terbium vanadium silicide (TbVSi) (P4/nmm, #129) was studied in ML-r²SCAN, where its cohesive energy (E_coh) equals 5.18 eV per atom.
cesium palladium fluoride (Cs2PdF4) (P4/mmm, #123) (300 K) was studied in ML-r²SCAN, where its volumetric specific heat at constant volume equals 1.55 MJ/(m³ K).
Sc2SnSe5 (Pbam) (at 300 K) was studied in ML-r²SCAN, where its lattice thermal conductivity κl in the c direction equals 3.17 W m-1 K-1.
Within ML-r²SCAN, Y3Zn3Ga2 intermetallic (Cmcm, #63) is found to have a formation energy with SOC of -0.59 eV per atom.
Zn3C3Te (P-6m2, #187) was studied in ML-r²SCAN, where its polaron-renormalized hole effective mass equals 0.61 m_0.
Ba2ScAg5S3O3 (Cm, #8) was studied in ML-r²SCAN, where its ionic part of the relative permittivity equals 11.7.
Ca6Y11Zn2Pt2 intermetallic (Pm, #6) was studied in ML-r²SCAN, where its T_lum (film thickness 10 nm) equals 35.6 %.
BaLaSi4N7 (P63mc) was studied in ML-r²SCAN, where its single-crystal elastic constant C13 equals 104 GPa.
Within ML-r²SCAN, molybdenum rhodium antimonide (MoRhSb2) (P6_3/mmc, #194) is found to have a lowest bulk plasmon energy of 18.9 eV.
Within ML-r2SCAN+SOC, C11H11NSe3S2 (P-1, #2) is found to have a linear spin-splitting coefficient for holes of 0.0000 eV Å.
magnesium selenide (MgSe) (P6_3/mmc, #194) was studied in ML-HSEsol, of the electrons alone, at long wavelengths, where its optical refractive index equals 2.40.
FeBeSi2As4 (I-4, #82) was studied in ML-r²SCAN, where its maximum thickness-mode electromechanical coupling coefficient k_t² equals 0.08 %.